## Tl₂Mg₂₄Te₂₅ (space group I4̄m2)
ML-r2SCAN+rVV10 results
bulk modulus: 35.1 GPa

## 2L-CdPSe₃
ML-r2SCAN+rVV10 results
remark: this method failed a lab check
interfacial work of separation: 0.249 J/m^2